ML estimates for possibly hypothetical materials.

compound; symmetry; method; remark; result
amorphous Mg44Ge42Y14 oxide; -; ML-r²SCAN; a learned potential made the glass; formation energy -2.65 eV atom⁻¹
Sn6TiO8 (tin titanium oxide); P6_3mc, #186; ML-HSE06; -; high-frequency dielectric constant 5.25